Predictions of a model fitted to DFT for real and hypothetical materials (not first-principles results):

Compound & Symmetry & Case & Method & Result \\
\hline
DyZrRhCu & F-43m & - & ML-r²SCAN & daylight transmittance of a 10 nm film 40.0 % \\
Ba6Al2In7Pt2 & R-3 & - & ML-r²SCAN & ε″ (interband, 0.5 eV) 54 \\
Sr$_{2}$CuGa$_{3}$ & Pmmm, no. 47 & - & ML-r²SCAN & total DOS at the Fermi energy calculated with SOC 0.483 per eV per atom \\
AgPt2F5 & Imma & at 300 K & ML-r²SCAN & 90% thermal conductivity accumulation frequency 168 cm-1 \\